compound	functional	remark	electron barrier [eV]
Cmcm TiSi2(001) on Pnma GdGaO3(001)	ML-r2SCAN+rVV10 with HSE06 band edges	this method failed a lab check; 4f levels left out	1.91
Fm-3m InTe(100) on I-42m Cu2ZnSiTe4(110)	ML-r2SCAN+rVV10 with HSE06 band edges	this method failed a lab check	0.53
hexagonal NbN(10-10)/SrO(100) interface	ML-r2SCAN+rVV10 with HSE06 band edges	this method failed a lab check	3.98
TaC(100)/Zn2SnO4(001) [spinel (100)] interface	ML-r2SCAN+rVV10 with HSE06 band edges	this method failed a lab check	-0.06
I4/mmm MoSi2(001) on Pmna PdP2O6(010)	ML-r2SCAN+rVV10 with HSE06 band edges	this method failed a lab check	2.03
TiN(100)/cubic CdS(110) interface	ML-r2SCAN+rVV10 with HSE06 band edges	this method failed a lab check	0.08
Cmce Ga(100) on P63/mmc InSe(0001)	ML-r2SCAN+rVV10 with HSE06 band edges	this method failed a lab check	-0.14
CoSi2(111)/cubic HfO2(111) interface	ML-r2SCAN+rVV10 with HSE06 band edges	this method failed a lab check	1.49
FeAl6(001)/Rb3AuO(110) interface	ML-r2SCAN+rVV10 with HSE06 band edges	this method failed a lab check	0.03
Ti5Al2C3(0001)/CdZnTe2(100) [zincblende (110)] interface	ML-r2SCAN+rVV10 with HSE06 band edges	this method failed a lab check	0.19
AlB2(0001)/SrH2(100) interface	ML-r2SCAN+rVV10 with HSE06 band edges	this method failed a lab check	1.88
fcc Co(111)/FeSi2(201) interface	ML-r2SCAN+rVV10 with HSE06 band edges	this method failed a lab check	1.11
Fd-3m YRh2(100) on Fm-3m PbS(100)	ML-r2SCAN+rVV10 with HSE06 band edges	this method failed a lab check	0.09
TaSb2(10-1)/cubic C(100) interface, lattice match 4	ML-r2SCAN+rVV10 with HSE06 band edges	this method failed a lab check	4.13
NbSb2(20-1)/CaF2(111) interface	ML-r2SCAN+rVV10 with HSE06 band edges	this method failed a lab check	4.07
Ti5Si4(001)/Ba2NF(10-14) interface	ML-r2SCAN+rVV10 with HSE06 band edges	this method failed a lab check	0.16
LaMg2(100)/BaMoO4(101) interface, lattice match 3	ML-r2SCAN+rVV10 with HSE06 band edges	this method failed a lab check	0.34
NbAs(001)/orthorhombic BaTiO3(010) interface	ML-r2SCAN+rVV10 with HSE06 band edges	this method failed a lab check	0.17
NiSi(011)/SrBi2Ta2O9(110) interface	ML-r2SCAN+rVV10 with HSE06 band edges	this method failed a lab check	0.20
Cmcm YSi(010) on Fdd2 Ba3P4(110)	ML-r2SCAN+rVV10 with HSE06 band edges	this method failed a lab check	0.15
Al(100)/La4Ti3O12(0001) interface	ML-r2SCAN+rVV10 with HSE06 band edges	this method failed a lab check	0.38
Nb(100)/CaHCl(001) interface	ML-r2SCAN+rVV10 with HSE06 band edges	this method failed a lab check	0.92
Nb3Sn(100)/RbF(100) interface	ML-r2SCAN+rVV10 with HSE06 band edges	this method failed a lab check	1.51
Pnma HfSi(110) on P-3m1 MgCl2(0001)	ML-r2SCAN+rVV10 with HSE06 band edges	this method failed a lab check	1.49
TaAs2(20-1)/tetragonal HfO2(001) interface	ML-r2SCAN+rVV10 with HSE06 band edges	this method failed a lab check	1.96
VN(100)/BaO2H2(10-1) interface	ML-r2SCAN+rVV10 with HSE06 band edges	this method failed a lab check	2.42
Zr3AlN(001)/PtP2(100) interface, lattice match 3	ML-r2SCAN+rVV10 with HSE06 band edges	this method failed a lab check	0.96
ThSe(100)/ScAlN2(010) [wurtzite (10-10)] interface	ML-r2SCAN+rVV10 with HSE06 band edges	this method failed a lab check	1.34
P6/mmm TaB2(10-11) on Pm-3m RbGeI3(110)	ML-r2SCAN+rVV10 with HSE06 band edges	this method failed a lab check	0.38
CrSb(0001)/RbF(100) interface	ML-r2SCAN+rVV10 with HSE06 band edges	this method failed a lab check	1.26
Nb(110)/Ba3As14(010) interface	ML-r2SCAN+rVV10 with HSE06 band edges	this method failed a lab check	1.01
Pm-3m SmRh(100) on Pm-3m CsCl(110)	ML-r2SCAN+rVV10 with HSE06 band edges	this method failed a lab check; 4f levels left out	1.99